1. interface of GaP with GaAs₁₋ₓPₓ (x = 0.75), coherently strained to (001)-oriented Al₀.₂₅Ga₀.₇₅As: ML-HSE06 with spin–orbit coupling (remark: this method failed a lab check) barrier height for electrons going from GaP to GaAs₀.₂₅P₀.₇₅ 0.1 eV
2. P4₂/mnm RuO₂(110)/Pna2₁ ZnCl₂(110): ML-r²SCAN+rVV10 (remark: this method failed a lab check) work of separation (WoS) 0.8 J m-2
3. ZrS₃ monolayer/ZrSiSe: ML-r²SCAN+rVV10 with HSE06 band edges (remark: this method failed a lab check) n-type Schottky barrier 0.3 eV
4. orthorhombic SrZn₂Si₂O₇ [Cmcm, No. 63]: ML-r²SCAN+rVV10 shear modulus of elasticity 33 GPa
5. monoclinic C₁₀H₁₀Cl₂N₂O₈ [P2₁/c, No. 14]: ML-r²SCAN+rVV10 conduction-band effective mass 5 m0
6. interface of In₀.₃₇₅Ga₀.₆₂₅As₀.₅Sb₀.₅ with InSb, coherently strained to (001)-oriented GaSb: ML-HSE06 with spin–orbit coupling (remark: this method failed a lab check) barrier height for holes going from In₀.₃₇₅Ga₀.₆₂₅As₀.₅Sb₀.₅ to InSb -0.5 eV
7. P3̄m1 HfTe₂(0001)/I4̄2d AgInS₂(110): ML-r²SCAN+rVV10 (remark: this method failed a lab check) work of separation (WoS) 0.2 J m-2
8. SrMo4Se12 [Im-3m]: ML-r²SCAN+U intraband plasma frequency 2.4 eV
9. orthorhombic Ba₂NiZrS₅ [Cmc2₁, No. 36]: ML-r²SCAN+rVV10 predicted VBM–CBM gap 0.3 eV
10. LaBe3CdCu3Se7 [Cc]: ML-DFT-r2SCAN mh* 1.0 m0
11. Zr2Fe6SbN2 [C2]: ML-DFT-r2SCAN predicted VBM–CBM gap 0.0 eV
12. Li4MnSi2S7 [Cc]: ML-DFT-HSE06 predicted VBM–CBM gap 4.0 eV